Surrogate-model predictions

compound & theory & interfacial work of separation [J m⁻²] \\
\hline
WC (11-20) covered by tetragonal MoO$_2$ (101) & estimated r²SCAN+rVV10 & 4.01 \\